Surrogate-model predictions

Within ML-estimated HSE06, the C-on-Hf substitution and the S-on-O substitution on neighbouring sites in monoclinic HfO2 (remark: shallow levels aren't counted) is found to have a +8/+6 level relative to the VBM of 0.3 eV. Within surrogate HSE06, As on O's site next to Y on Al's site in theta-Al2O3 (remark: shallow levels aren't counted) is found to have a +2/+1 level, VBM-referenced of 1.47 eV. S on C's site next to Sb on C's site in 4H-SiC was studied in ML-HSE06 (remark: shallow levels aren't counted), where its transition level above valence band (+3/+2) equals 2.14 eV. Ag in place of one Zr atom next to a S atom occupying an O site in monoclinic ZrO2 was studied in ML-estimated HSE06 (remark: shallow levels aren't counted), where its energy of the -1/-3 transition above the valence band top equals 2.69 eV.